Estimates for ideal, clean interfaces

estimated r2SCAN+rVV10 gives the HfTe5 (010) (Cmcm)/BaZnOS (011) (Cmcm) interface (remark: this method failed a lab check: work of separation) a work of separation per unit area of 0.4 J/m².
estimated r2SCAN+rVV10 predicts that the Sb2TeSe2 (0001) (R3m)/MgF2 (101) (P4_2/mnm) interface has a work of separation per unit area of 0.2 J/m².
estimated r2SCAN+rVV10 gives a Tl (0001)/Al-terminated Ti2AlN (0001) stack (remark: this method has passed no lab check, and failed one on pairs that react) an interface separation energy of 1.2 J/m².
estimated r2SCAN+rVV10 predicts that the Co2MnSi (110) (Fm-3m)/SrHCl (001) (P4/nmm) interface (remark: this method failed a lab check: work of separation) has a work of separation per unit area of 0.4 J/m².
estimated r2SCAN+rVV10 gives P2/c MgWO4(110) on Fm-3m MgS(100) a work of separation per unit area of 0.9 J/m².
estimated r2SCAN+rVV10 gives the W5Si3 (110) (I4/mcm)/FeP2 (010) (Pnnm) interface (remark: this method failed a lab check: work of separation) a work of separation per unit area of 3.2 J/m².
estimated r2SCAN+rVV10 predicts that the ScB12 (111) (Fm-3m)/Si (100) (Fd-3m) interface (remark: this method failed a lab check: work of separation) has a work of separation per unit area of 3.4 J/m².
estimated r2SCAN+rVV10 gives Pm-3n Nb3Pt(111) on P-3m1 SrZn2As2(0001) (remark: this method failed a lab check: work of separation) a work of separation per unit area of 2.9 J/m².
estimated r2SCAN+rVV10 predicts that the PtTe2 (0001) (P-3m1)/SiO2 (001) (I-42d) interface (remark: this method failed a lab check: work of separation) has a work of separation per unit area of 0.6 J/m².
estimated r2SCAN+rVV10 predicts that I-43d Cu15Si4(110) on P213 RuGe(110) (remark: this method failed a lab check: work of separation) has a work of separation per unit area of 2.8 J/m².
estimated r2SCAN+rVV10 predicts that the Rb2Se (110) (Fm-3m)/CaCN2 (11-20) (R-3m) interface has a work of separation per unit area of 0.7 J/m².
estimated r2SCAN+rVV10 gives the Zr5Ge3 (10-10) (P6_3/mcm)/HoAs (100) (Fm-3m) interface a work of separation per unit area of 2.2 J/m².
estimated r2SCAN+rVV10 gives the TaN (10-11) (P-6m2)/RbDyO2 (10-11) (R-3m) interface (remark: this method failed a lab check: work of separation) a work of separation per unit area of 0.8 J/m².
estimated r2SCAN+rVV10 predicts that the HfB12 (111) (Fm-3m)/MoTe2 (0001) (P6_3/mmc) interface (remark: this method failed a lab check: work of separation) has a work of separation per unit area of 0.5 J/m².
estimated r2SCAN+rVV10 predicts that the HoHg (110) (Pm-3m)/FeNi3 (110) (Pm-3m) interface has a work of separation per unit area of 3.6 J/m².
estimated r2SCAN+rVV10 predicts that the ZrTe (10-10) (P-6m2)/FeSi2 (201) (Cmce) interface (remark: this method failed a lab check: work of separation) has a work of separation per unit area of 0.9 J/m².